Machine-learning estimates, not calculations

Calculations on hexagonal InN (0001)B/rhombohedral Sb₂Te₂Se (0001) with ML-r2SCAN+rVV10 yield a work of separation W_sep of 0.54 J m-2.